Surrogate-model predictions

We ran ML-r2SCAN on Ca interstitial in the +2 charge state in CdTe (zinc-blende) and found that its migration enthalpy is 0.9 eV.